Neural-network predictions for materials that may not exist (not calculations)

With ML-r2SCAN shifted to the HSE06 gap, we obtain for AlGa6O3F15 [P63/mmc] an estimated absorption onset relative to the band gap of 0.293 eV.